Output of a DFT surrogate for real and hypothetical materials (not first-principles results)

We ran ML-r2SCAN+rVV10 on a stack of two HfNI monolayers (remark: this method failed a lab check) and found that its energy per unit area required to separate the layers is 0.277 J m-2.